# Properties predicted by machine learning for real and hypothetical materials

amorphous Nb61Te27Cu12 oxide by ML-r2SCAN+rVV10 (remark: a learned potential made the glass) → mass density ρ_m 4.74 g/cm^3
amorphous Sb34Ga26Ge18S22 by ML-r2SCAN+rVV10 (remark: a learned potential made the glass) → mass density ρ_m 5.07 g/cm^3
amorphous Fe70Si15P5Y10 by ML-r2SCAN meta-GGA (remark: a learned potential made the glass) → mass density ρ_m 6.46 g/cm^3
amorphous 84.4SiO2–9.8P2O5–2.9Li2O–2.9B2O3 (mol%) by ML-r2SCAN+rVV10 (remark: a learned potential made the glass) → mass density ρ_m 2.26 g/cm^3